# A fitted model's guesses (not simulated directly)

| Compound | Space group | Case | Theory | Remark | Result |
|---|---|---|---|---|---|
| Rb2K2HgAs2 | R-3m, no. 166 | chromium substitutional on mercury (CrHg) | ML-r²SCAN with HSE06 band edges | further charges may be stable | (−/0) CTL above the VBM 1.4 eV |
| Cmcm NiB(010) on P4/nmm LiOH(001) | - | - | ML-r²SCAN+rVV10 with HSE06 band edges | this method failed a lab check | electron injection barrier 3.3 eV |